ML estimates for possibly hypothetical materials (not calculations):

Q: What does ML-r2SCAN+rVV10 give for Fm-3m TiN(100) on Pm-3m KMgH3(110) (remark: this method failed a lab check)?
A: The ideal work of separation is 0.80 J m⁻².

Task: estimate the ML-r2SCAN+rVV10 result for I4/mcm Co2B(101) on I-42d CuInS2(101) (remark: this method failed a lab check).
Answer: ideal work of separation 2.02 J m⁻²

Task: estimate the ML-r2SCAN+rVV10 result for TiAl3 (112)/GdNbO4 (010) (remark: this method failed a lab check).
Answer: ideal work of separation 1.18 J m⁻²

Q: What does ML-r2SCAN+rVV10 give for Pnma Pt2Ge3(100) on P63/mmc RhTe(10-10) (remark: this method failed a lab check)?
A: The ideal work of separation is 1.64 J m⁻².

Q: What does ML-r2SCAN+rVV10 give for Fm-3m ZrN(100) on F-43m InSb(110) (remark: this method failed a lab check)?
A: The ideal work of separation is 1.13 J m⁻².

Q: What does ML-r2SCAN+rVV10 give for RbO (001)/BP (110) (remark: this method failed a lab check)?
A: The ideal work of separation is 0.48 J m⁻².

Q: What does ML-r2SCAN+rVV10 give for AuSn4 (001)/TaVO5 (010) (remark: this method failed a lab check)?
A: The ideal work of separation is 0.52 J m⁻².

Task: estimate the ML-r2SCAN+rVV10 result for InGaSb2 (112) [zincblende (110)]/Ba2PCl (0001) (remark: this method failed a lab check).
Answer: ideal work of separation 0.41 J m⁻²

Task: estimate the ML-r2SCAN+rVV10 result for Mg (0001)/In2O3 (100) (remark: this method failed a lab check).
Answer: ideal work of separation 2.56 J m⁻²

Task: estimate the ML-r2SCAN+rVV10 result for BaZnO2 (10-10)/Ba2ZnN2 (110) (remark: this method failed a lab check).
Answer: ideal work of separation 1.48 J m⁻²

Q: What does ML-r2SCAN+rVV10 give for CaS (100)/bcc W (111) (remark: this method failed a lab check)?
A: The ideal work of separation is 1.63 J m⁻².

Q: What does ML-r2SCAN+rVV10 give for TiRu (110)/Zr (0001) (remark: this method failed a lab check)?
A: The ideal work of separation is 4.42 J m⁻².

Q: What does ML-r2SCAN+rVV10 give for Y3Ge5 (001)/SrTiO3 (100) (remark: this method failed a lab check)?
A: The ideal work of separation is 1.50 J m⁻².

Q: What does ML-r2SCAN+rVV10 give for TiIr3 (100)/Ba2OTe (001) (remark: this method failed a lab check)?
A: The ideal work of separation is 1.30 J m⁻².

Q: What does ML-r2SCAN+rVV10 give for P63/mmc Ru(0001) on Fd-3m ZnRh2O4(110) (remark: this method failed a lab check)?
A: The ideal work of separation is 2.90 J m⁻².

Task: estimate the ML-r2SCAN+rVV10 result for Pm-3m ScAl3(100) on I-42d CdSnP2(100) (remark: this method failed a lab check).
Answer: ideal work of separation 1.63 J m⁻²

Q: What does ML-r2SCAN+rVV10 give for ErMg (110)/WSe2 (0001), lattice match 2 (remark: this method failed a lab check)?
A: The ideal work of separation is 0.92 J m⁻².

Q: What does ML-r2SCAN+rVV10 give for Al (111)/CdSnAs2 (110) (remark: this method failed a lab check)?
A: The ideal work of separation is 0.96 J m⁻².

Q: What does ML-r2SCAN+rVV10 give for BaS (100)/MgBr2 (0001) (remark: this method failed a lab check)?
A: The ideal work of separation is 0.24 J m⁻².

Q: What does ML-r2SCAN+rVV10 give for Pbcn Mo2C(010) on P3121 AlAsO4(01-12) (remark: this method failed a lab check)?
A: The ideal work of separation is 2.53 J m⁻².

Task: estimate the ML-r2SCAN+rVV10 result for NbFeSb (100)/RbHoO2 (10-14), lattice match 3 (remark: this method failed a lab check).
Answer: ideal work of separation 1.23 J m⁻²

Q: What does ML-r2SCAN+rVV10 give for monoclinic MoO2 (10-1)/SmSI (0001) (remark: this method failed a lab check)?
A: The ideal work of separation is 0.22 J m⁻².

Task: estimate the ML-r2SCAN+rVV10 result for Au (111)/SrSiO3 (10-1) (remark: this method failed a lab check).
Answer: ideal work of separation 0.57 J m⁻²

Q: What does ML-r2SCAN+rVV10 give for Pd (111)/ThIr5 (0001) (remark: this method failed a lab check)?
A: The ideal work of separation is 4.79 J m⁻².

Q: What does ML-r2SCAN+rVV10 give for tetragonal MoO2 (101)/ZnGa2O4 (111) (remark: this method failed a lab check)?
A: The ideal work of separation is 2.14 J m⁻².

Q: What does ML-r2SCAN+rVV10 give for Mo (110)/CaF2 (110) (remark: this method failed a lab check)?
A: The ideal work of separation is 0.72 J m⁻².

Q: What does ML-r2SCAN+rVV10 give for F-43m CdTe(111)B on 4H SiC(11-20) (remark: this method failed a lab check)?
A: The ideal work of separation is 1.10 J m⁻².

Task: estimate the ML-r2SCAN+rVV10 result for Ag2BaSnSe4 (010)/SrTiO3 (100), lattice match 2 (remark: this method failed a lab check).
Answer: ideal work of separation 0.46 J m⁻²

Task: estimate the ML-r2SCAN+rVV10 result for Fm-3m BaO(100) on P4mm PbTiO3(100) (remark: this method failed a lab check).
Answer: ideal work of separation 2.45 J m⁻²

Q: What does ML-r2SCAN+rVV10 give for ScAl3 (100)/Zr (0001), lattice match 4 (remark: this method failed a lab check)?
A: The ideal work of separation is 3.45 J m⁻².

Q: What does ML-r2SCAN+rVV10 give for P-3m1 AgScSe2(10-10) on Pnma Cd2GeAs4(100) (remark: this method failed a lab check)?
A: The ideal work of separation is 0.77 J m⁻².

Task: estimate the ML-r2SCAN+rVV10 result for I41md NbAs(001) on Fddd Sc2S3(001) (remark: this method failed a lab check).
Answer: ideal work of separation 1.98 J m⁻²